Surrogate-model predictions

According to ML-r2SCAN+rVV10, the cubic VH2 (110)/cubic Ir (111) interface has a work of separation W_sep of 4.3 J m⁻². According to ML-r2SCAN+rVV10, the cubic Pd (110)/rhombohedral Ba3As2O8 (0001) interface (remark: this method failed a lab check: work of separation) has a work of separation W_sep of 0.74 J m⁻². According to ML-r2SCAN+rVV10, the tetragonal Ba2ZrO4 (001)/tetragonal LuVO4 (110) interface has a work of separation W_sep of 0.58 J m⁻². At the ML-r2SCAN+rVV10 level, the orthorhombic Cs2S3 (110)/cubic CdF2 (111) interface shows a work of separation W_sep of 0.45 J m⁻². According to ML-r2SCAN+rVV10, Ima2 Ca2Ga2O5(010) on Pbcm TlF(100) has a work of separation W_sep of 0.55 J m⁻². At the ML-r2SCAN+rVV10 level, the hexagonal MnAs (10-10)/cubic TiW (111) [bcc (111)] interface shows a work of separation W_sep of 3.47 J m⁻². At the ML-r2SCAN+rVV10 level, Re (0001) on top of LiYF4 (112) (remark: this method failed a lab check: a work of adhesion's change between two substrates) shows a work of separation W_sep of 0.6 J m⁻². According to ML-r2SCAN+rVV10, the TaN (11-20) (P-62m)/cubic ScSb (100) interface has a work of separation W_sep of 1.26 J m⁻².